Machine-learning estimates, not calculations

Formula, Space group, System, Functional, Remark, Result
monoclinic ZrO2, P21/c, Be on Zr's site next to F on O's site, estimated HSE, shallow levels aren't counted, trap level Et − Ev (+2/+1) 0.54 eV
2H-MoS2, P63/mmc, La on Mo's site next to Nb on Mo's site, ML-estimated HSE, shallow levels aren't counted, trap level Et − Ev (0/−1) 0.44 eV
sphalerite ZnSe, -, C-Mn pair (C_i–Mn_i), ML-estimated HSE, shallow levels aren't counted, trap level Et − Ev (+2/+1) 0.42 eV
rutile SnO2, P4_2/mnm, In-P pair (In_Sn–P_O), surrogate HSE, shallow levels aren't counted, trap level Et − Ev (+5/+4) 0.35 eV
zinc blende InP, F-43m, S-Cr pair (S_P–Cr_i), estimated HSE, shallow levels aren't counted, trap level Et − Ev (+3/+2) 0 eV
Cu2O, Pn-3m, "Cu on O's site next to interstitial vanadium (V, which isn't a vacancy)", ML-estimated HSE, shallow levels aren't counted, trap level Et − Ev (+2/+1) 0.47 eV
o-HfO2, Pca2_1, B-N pair (B_Hf–N_O), estimated HSE, shallow levels aren't counted, trap level Et − Ev (+4/+3) 1.41 eV
C-type Y2O3, -, Ga-Si pair (Ga_Y–Si_O), ML-predicted HSE, shallow levels aren't counted, trap level Et − Ev (+2/0) 3.19 eV
zinc blende ZnTe, -, As-C pair (As_Zn–C_Te), estimated HSE, shallow levels aren't counted, trap level Et − Ev (−2/−3) 1.92 eV
zircon (ZrSiO4), -, Nb-Cr pair (Nb_Si–Cr_i), ML-predicted HSE, shallow levels aren't counted, trap level Et − Ev (−1/−2) 6.21 eV
α-Al2O3, -, vacancy-Cu pair (V_O–Cu_i), ML-estimated HSE, shallow levels aren't counted, trap level Et − Ev (0/−1) 6.95 eV
beta-Ga2O3, -, As-Mg pair (As_O–Mg_Ga), ML-HSE, shallow levels aren't counted, trap level Et − Ev (+2/0) 2.29 eV